Learned estimates of DFT results for real and hypothetical materials (not simulated directly)

With ML-r2SCAN+rVV10 with HSE06 band edges, we obtain for a cubic rubidium oxide (111)/cubic gallium phosphide (111)B stack a VBM of the film relative to the substrate of -0.5 eV. Calculations on a tetragonal InGaAs$_{2}$(001) [zincblende (100)]/silicon carbide (110) [F$\bar{4}$3m] stack, lattice match 3 with ML-r2SCAN+rVV10 with HSE06 band edges yield a VBM of the film relative to the substrate of 1.2 eV. With ML-r2SCAN+rVV10 with HSE06 band edges, we obtain for a B1 magnesium oxide (100)/trigonal CaMg$_{2}$As$_{2}$(0001) stack, lattice match 2 a VBM of the film relative to the substrate of -3.3 eV. Calculations on I41/a SrWO4(101) on P-1 HfZrO4(110) [baddeleyite (110)] with ML-r2SCAN+rVV10 with HSE06 band edges yield a VBM of the film relative to the substrate of -1.0 eV.